Neural-network predictions for real and hypothetical materials (not first-principles results).

* LaBi19Te3O39 (P-1, triclinic): ML-hybrid DFT (HSE06) predicted electronic band gap 3.43 eV
* Na3P5O14 (P31m, trigonal), temp. 300 K: ML-DFT (r2SCAN) kL (no isotope scattering) 1.45 W/m·K
* FeCoPd2Pt2 (Pmmm): ML-DFT (r2SCAN) predicted electronic band gap 0.00 eV
* LiCeZrTiTe6 (P1), (001) surface: an ML model of the study of adsorption in HSE06+D4 (starting from r2SCAN's structures) HSE06+D4 adsorption energy of hydrogen 0.54 eV
* Al0.9375In0.0625Sb/InAs heterostructure (substrate: InP(001)): ML-HSE06 with spin–orbit coupling (remark: this method failed a lab check) band offset CBM(second layer) − CBM(first layer) -1.04 eV
* a-As3Ge23S63Se11: ML-r2SCAN with HSE06's shift (remark: a learned potential made the glass; this method failed a lab check) predicted Tauc gap 2.31 eV
* ScPt3 (111) covered by TiIr3 (100): ML-r2SCAN+rVV10 (remark: this method failed a lab check) separation work 5.34 J/m2
* F-43m AlAs(110) on I-42m Cu2CdGeSe4(001): ML-r2SCAN+rVV10 with HSE06 band edges band offset VBM(film) − VBM(substrate) -0.62 eV
* Mo3S4 on β-Ga2O3(100): ML-r2SCAN with HSE06 band edges (remark: this method failed a lab check) Schottky barrier height for electrons 0.96 eV
* TaNb2Mo3 (P-3m1), (10-10) surface: ML-DFT (r2SCAN) electron work function 3.85 eV
* Cu2MnSb2O4S2 (R-3m): ML-r2SCAN+rVV10 predicted electronic band gap 0.39 eV
* CaC2 (C2/c, monoclinic), one calcium and one carbon atom with their lattice sites swapped, charge: 0: ML-DFT (r2SCAN) antisite pair formation energy (nearby sites) 5.75 eV
* GeO2 (10-10) (P3221) covered by Co2Si (001): ML-r2SCAN+rVV10 (remark: this method failed a lab check) separation work 2.59 J/m2
* Al4AsP3 (Cm, monoclinic): ML-r2SCAN+rVV10 average linear thermal expansivity at T = 300 K 3.6 10⁻⁶/K
* YOCl(001) slab (P21/c, monoclinic), from the bulk band edges: ML-hybrid DFT (HSE06) E_vac − E_VBM 8.54 eV
* VIr3 on In2AsP(110): ML-r2SCAN with HSE06 band edges (remark: this method failed a lab check) Schottky barrier height for electrons -0.09 eV